Machine-learning estimates, not calculations

According to ML-HSE06, a Ga self-interstitial paired with Li substituting for Ga (Gaᵢ–Li_{Ga}) in monoclinic Ga₂O₃ has an association energy (isolated defects minus complex) for Li_{Ga}′′ + Gaᵢ••• ⇌ (Li_{Ga}–Gaᵢ)• of 4.16 eV.

According to ML-estimated HSE06, P substituting for Ga paired with Ca substituting for Ga (P_{Ga}–Ca_{Ga}) in GaN has an association energy (isolated defects minus complex) for Ca_{Ga}′ + P_{Ga}•• ⇌ (Ca_{Ga}–P_{Ga})• of 1.31 eV.

At the surrogate HSE06 level, Al substituting for Ge paired with Ag substituting for Ge (Al_{Ge}–Ag_{Ge}) in α-quartz GeO₂ shows an association energy (isolated defects minus complex) for Ag_{Ge}• + Al_{Ge}× ⇌ (Ag_{Ge}–Al_{Ge})• of 1.12 eV.

At the ML-HSE06 level, F on N's site next to interstitial H in h-BN [P63/mmc] shows an association energy (isolated defects minus complex) for neutral pair from neutral constituents of 3.69 eV.

According to ML-predicted HSE06, Ni in an interstitial position paired with F in an interstitial position (Niᵢ–Fᵢ) in 4H-SiC has an association energy (isolated defects minus complex) for Fᵢ′ + Niᵢ• ⇌ (Fᵢ–Niᵢ)× of 1.03 eV.

According to ML-HSE06, Cr in an interstitial position paired with a substitutional Bi impurity (Crᵢ–Bi_{Si}) in Si has an association energy (isolated defects minus complex) for Bi_{Si}× + Crᵢ• ⇌ (Bi_{Si}–Crᵢ)• of 0.26 eV.

According to ML-HSE06, a substitutional Sb impurity paired with a substitutional C impurity (Sb_{Ge}–C_{Ge}) in Ge has an association energy (isolated defects minus complex) for C_{Ge}× + Sb_{Ge}• ⇌ (C_{Ge}–Sb_{Ge})• of -0.05 eV.

At the estimated HSE06 level, Cu in an interstitial position paired with an O monovacancy (Cuᵢ–V_{O}) in baddeleyite (ZrO₂) shows an association energy (isolated defects minus complex) for V_{O}•• + Cuᵢ•• ⇌ (V_{O}–Cuᵢ)•••• of -0.46 eV.

At the ML-estimated HSE06 level, Be in an interstitial position paired with S substituting for O (Beᵢ–S_{O}) in monoclinic HfO₂ [P2₁/c] shows an association energy (isolated defects minus complex) for Fermi level at the host's own trapped hole's level of -2.7 eV.

At the ML-HSE06 level, Mg on Ga's site next to Sc on Ga's site in zinc-blende GaP [F-43m] shows an association energy (isolated defects minus complex) for neutral pair from neutral constituents of 0.01 eV.

At the ML-HSE06 level, Re substituting for Si paired with Ga substituting for Si (Re_{Si}–Ga_{Si}) in alpha-quartz SiO₂ shows an association energy (isolated defects minus complex) for neutral pair from neutral constituents of 4.08 eV.

At the ML-predicted HSE06 level, a substitutional Si impurity paired with a substitutional B impurity (Si_{C}–B_{C}) in cubic diamond (C) shows an association energy (isolated defects minus complex) for B_{C}′ + Si_{C}× + 2 h⁺ ⇌ (B_{C}–Si_{C})• of 0.58 eV.